# Output of a DFT surrogate (not first-principles results)

the CdZnO (12.5% Cd)/In0.25Al0.6875Ga0.0625N heterojunction, coherently strained to (10−10)-oriented GaN was studied in ML-HSE06+SOC (remark: this method failed a lab check), where its VBO (Cd0.125Zn0.875O relative to In0.25Al0.6875Ga0.0625N) equals 0.33 eV.
Within ML-r²SCAN, the potassium magnesium hydride KMgH3 (Pmmn) (temperature: 300) is found to have an average lattice thermal conductivity κ_L at 300 K without isotope scattering (Boltzmann transport equation, r2SCAN) of 5.4 W/mK.
Rb2CaZn4Pb2O8 (C2/m) was studied in ML-r²SCAN, where its effective mass of a hole (m*_h) equals 2.47 m_0.
Within ML-r²SCAN+rVV10, a-Ta34N66 (at.%, 1.743 g/cm3) (remark: a learned potential made the glass) is found to have a formation energy of -1.15 eV atom⁻¹.
Ga4Te3Se3 (P21/m) was studied in ML-r²SCAN (remark: without LO-TO splitting), where its ω_max(Γ) equals 285 cm^-1.
Within ML-r²SCAN, ErGa2 on AlGaAs2(110) is found to have a γ_int of 0.44 J m⁻².
the zinc indium gallium selenide ZnInGaSe4 (I-4) was studied in ML-r²SCAN, where its effective mass of a hole (m*_h) equals 0.72 m_0.
Within ML-r²SCAN, Ca4Mg12Sc3Sn6Ge12 (Pm) is found to have a ρ(300 K) of 66 μΩ cm.
Within ML-r²SCAN, a-(In2O3)0.208(SiO2)0.362(ZnO)0.295(Ta2O5)0.134 (remark: a learned potential made the glass) is found to have a static relative permittivity ε_r of 12.2.
Within ML-r²SCAN+rVV10, a MgTe(10-10) (P63mc)/SmRh(111) (Pm-3m) junction (remark: this method failed a lab check) is found to have an interfacial work of separation of 1.79 J m⁻².
bilayer PtTeSe was studied in ML-r²SCAN+rVV10 (remark: this method failed a lab check), where its work of adhesion equals 0.387 J m⁻².
a-(La2O3)0.439(HfO2)0.288(ZrO2)0.187(TiO2)0.086 was studied in ML-r²SCAN with HSE06's shift (remark: a learned potential made the glass; this method failed a lab check), where its predicted Tauc bandgap E_g equals 4.87 eV.